Estimates, from a fitted model

Columns: ML-estimated highest optical phonon frequency [cm⁻¹]; ML-estimated heat of formation [eV/atom]; ML-estimated bulk modulus [GPa]; ML-estimated Young modulus [GPa]; ML-estimated thermal conductivity [W/mK]
La2Pd3B7 | 810, -0.58, 167, 221, 25
SbTl(PS3)2 | 570, -0.38, 20.2, 27.5, 0.8
PrSeS3F13 | 860, -2.18, 12.3, 16.3, 0.79
MnCr2Te4 | 230, -0.43, 41.7, 61, 1.6
P21/c Gd2NiCS6 | 870, -1.27, 64, 74, 1.2
ZnYbGa2 | 220, -0.46, 69, 97, 26
C2/m Bi0.99Sb0.01Br | 140, -0.51, 18.5, 18.6, 0.75
LiFePS4 | 590, -0.74, 33.9, 42.7, 2.1
P-3m1 K1.84Rb0.16Ga2Pt | 270, -0.41, 27.5, 32.7, 12
KCa3MnP7O23 | 1200, -2.70, 58, 83, 2.9
C2/m CaYN | 450, -1.17, 71, 90, 26
K2Ti3Bi2O10 | 830, -2.53, 87, 125, 1.5
K3Zr2I9 | 200, -1.39, 12.4, 16.1, 0.49
CoHg2H12O6I6 | 2500, -0.74, 16.1, 17.6, 0.9
RbCuN2 | 1600, 0.07, 24.4, 32.6, 2.6
MgSi | 370, -0.10, 61, 96, 18
CuH4Ca2(BrO2)2 | 2800, -1.75, 39.5, 50, 2.2
HfTa2O7 | 940, -3.28, 174, 241, 3.2
TiFeBi0.89Nd0.11PbO6 | 710, -2.02, 97, 120, 1.7
C2/c GdYO3 | 620, -3.86, 145, 182, 3.2
BaSc2Cl8 | 340, -2.53, 24.3, 34.0, 0.9
Fe2P4O13 | 1300, -2.26, 57, 106, 5.2
Si0.31Ge0.69 | 430, -0.03, 81, 133, 36
S0.97O0.03 | 650, -0.05, 9.2, 14.9, 1.8